Estimates for ideal, clean interfaces

- R3m GeTe(11-20) on Pnnm FeAs2(010): surrogate r2SCAN+rVV10 interfacial work of separation 0.72 J m-2
- Ir(001) on MgO(110) (rock salt structure): surrogate r2SCAN+rVV10 (remark: this method failed a lab check: a work of adhesion's change between two substrates) interfacial work of separation 2.12 J m-2